Surrogate-model predictions

{"formula": "Hf0.5Zr0.5O2 in hafnia's polar orthorhombic form, with Hf and Zr in alternate (001) planes", "case": "In on the Hf site next to La on the Hf site", "xc": "surrogate HSE06", "binding energy of the complex formed via In_Hf(-1) + La_Hf(-1) → In_Hf–La_Hf(-2) [eV]": -0.11}
{"formula": "zircon, ZrSiO4", "case": "Fe on Si's site next to Ga on O's site", "xc": "ML-HSE06", "binding energy (positive if they attract) (between neutral defects) [eV]": 3.49}
{"formula": "fluorite-type CoSi2", "case": "B_Co + V_Co complex", "xc": "estimated r2SCAN", "hopping barrier for long-range diffusion [eV]": 2.47}
{"formula": "4H-SiC", "case": "defect pair of an As-for-Si substitution and vanadium at an interstitial site", "xc": "ML-estimated DFT-HSE06", "binding energy E_b (energy released on pairing) for neutral defects [eV]": 0.97}
{"formula": "diamond cubic Si", "case": "interstitial C atom and the Ni_i defect side by side", "xc": "estimated HSE06", "remark": "shallow levels aren't counted", "transition level below conduction band (+1/0) [eV]": 0.96}
{"formula": "La2O3", "case": "interstitially diffusing I carrying total charge +1, hexagonal", "xc": "ML-estimated HSE06", "kinetic barrier to long-range diffusion [eV]": 1.06}
{"formula": "zinc-blende InP", "sg": "F-43m", "case": "Lu_In-Fe_i complex", "xc": "ML-HSE06", "remark": "shallow levels aren't counted", "energy of the +2/+1 transition above the valence band top [eV]": 0.23}
{"formula": "bixbyite In2O3", "sg": "Ia-3", "case": "1NN complex of the W_In substitutional defect with W on the In sublattice", "xc": "surrogate HSE06", "binding energy for all-neutral constituents [eV]": -0.97}
{"formula": "β-Si3N4", "sg": "P63/m", "case": "B_Si-C_N complex", "xc": "ML-HSE06", "binding energy with the Fermi level at the valence band's top [eV]": 1.6}
{"formula": "α-quartz SiO2", "sg": "P3221", "case": "Fe on Si's site next to interstitial Cu", "xc": "ML-predicted HSE06", "binding energy evaluated at the valence band's top [eV]": -0.32}
{"formula": "LiTaO3", "case": "Pt atom at an interstitial site [+4], rhombohedral", "xc": "ML-predicted HSE06", "long-range migration barrier [eV]": 2.98}
{"formula": "zinc-blende ZnS", "sg": "F-43m", "case": "F_S-K_i complex", "xc": "ML-predicted HSE06", "remark": "shallow levels aren't counted", "E(+2/0) − E_VBM [eV]": 2.12}
{"formula": "B4 ZnO", "case": "interstitial Cu beside Te on the O site", "xc": "ML-HSE06", "binding energy associated with Te_O(0) + Cu_i(+1) → Te_O–Cu_i(+1) [eV]": 0.33}
{"formula": "hexagonal GaN", "case": "Sr_Ga-Y_Ga complex", "xc": "ML-estimated HSE06", "remark": "shallow levels aren't counted", "ε(0/-1) referenced to the valence band edge [eV]": 0.71}
{"formula": "rutile TiO2", "case": "one Zn atom in place of a host Ti atom as a nearest neighbour of the Y-on-Ti substitution", "xc": "estimated HSE06", "remark": "shallow levels aren't counted", "transition level above valence band (-1/-3) [eV]": 0.83}
{"formula": "monoclinic ZrO2", "case": "complex of Ba on the Zr sublattice and a single Cd atom replacing Zr at nearest-neighbour separation", "xc": "ML-HSE06", "binding energy at E_F = the host's own trapped hole's level [eV]": 0.66}
{"formula": "orthorhombic Si2N2O", "case": "nearest-neighbor pair of Y substituting for Si and substitutional I on the O sublattice", "xc": "ML-HSE06", "remark": "shallow levels aren't counted", "transition level above valence band (+3/+2) [eV]": 0.27}
{"formula": "cubic ZnSe", "case": "1NN complex of Si on the Zn sublattice with a single Se vacancy", "xc": "ML-HSE06", "binding energy for Si_Zn(+2) + v_Se(+2) → Si_Zn–v_Se(+4) [eV]": -1.58}
{"formula": "Cu2O", "sg": "Pn-3m", "case": "substitutional Nb on the Cu sublattice paired with an extra, interstitial Co atom", "xc": "estimated HSE06", "remark": "shallow levels aren't counted", "+1/0 charge-state transition energy above the VBM [eV]": 1.67}
{"formula": "polar orthorhombic HfO2", "case": "N at an interstitial site and a single Fe atom replacing Hf on neighbouring sites", "xc": "surrogate HSE06", "binding energy (positive if they attract) (Fe_Hf(-1) + N_i(+1) → Fe_Hf–N_i(0)) [eV]": 0.84}
{"formula": "rutile SnO2", "case": "F_O-W_Sn complex", "xc": "ML-predicted HSE06", "binding energy at E_F = the conduction band's bottom [eV]": 0.16}
{"formula": "β-Ga2O3", "case": "W(Ga) diffusing via V(Ga) with charge -2", "xc": "ML-predicted HSE06", "kinetic barrier to long-range diffusion [eV]": 2.92}
{"formula": "YOF", "sg": "R-3m", "case": "P hopping via vacancies, rhombohedral, on Y's site, paired with a vacancy of Y, charge -1", "xc": "estimated r2SCAN", "energy barrier for diffusion (excluding formation) [eV]": 3.2}
{"formula": "α-Al2O3", "case": "complex of P in place of one Al atom and a H_i interstitial", "xc": "ML-estimated HSE06", "remark": "shallow levels aren't counted", "transition level above valence band (-3/-5) [eV]": 7.88}
{"formula": "rhombohedral LaAlO3", "sg": "R-3c", "case": "C_Al-V_O complex", "xc": "ML-HSE06", "binding energy for all-neutral constituents [eV]": 1.23}
{"formula": "2H-WSe2", "sg": "P63/mmc", "case": "Ba substituting for W and the Na_W substitutional defect side by side", "xc": "ML-estimated HSE06", "remark": "shallow levels aren't counted", "transition level above valence band (-2/-3) [eV]": 1.28}
{"formula": "bulk 2H-MoS2", "case": "Hf_Mo-Zr_Mo pair", "xc": "estimated HSE06", "remark": "shallow levels aren't counted", "transition level above valence band (-2/-3) [eV]": 0.99}
{"formula": "bulk hexagonal BN", "case": "Ca-on-B substitution and Ge substituting for B on neighbouring sites", "xc": "surrogate HSE06", "binding energy of the pair in charge state -2 [eV]": -0.09}
{"formula": "alpha-quartz GeO2", "case": "Nb-on-Ge substitution with As at a site normally held by O as its nearest neighbour", "xc": "ML-predicted HSE06", "binding energy at E_F = mid-gap [eV]": 0.88}
{"formula": "zinc-blende GaAs", "case": "substitutional La on the Ga site next to a single Se atom replacing As", "xc": "ML-predicted HSE06", "neutral-state association energy [eV]": 0.22}
{"formula": "diamond", "case": "extra Na atom between lattice sites and Be on the C sublattice side by side", "xc": "surrogate HSE06", "binding energy (attraction positive) for Be_C(-2) + Na_i(+1) → Be_C–Na_i(-1) [eV]": 3.11}
{"formula": "fluorite CeO2", "case": "vanadium at an interstitial site complexed with Mg incorporated on the Ce sublattice", "xc": "ML-estimated hybrid DFT (HSE06)", "remark": "shallow levels aren't counted", "charge-state transition level (3+/2+) referenced to the VBM [eV]": 0.41}